A fitted model's guesses (not simulated directly)

Crystal, Symmetry, Case, Theory, Remark, (0/−) level relative to the valence band maximum [eV]
CuScSnS3, Pnma, sulfur monovacancy (V_S), ML-r2SCAN+rVV10 with HSE06 band edges, further charges may be stable, 1.3
BiBO3, R-3c, oxygen self-interstitial (O_i), ML-r2SCAN with HSE06 band edges, further charges may be stable, 0.9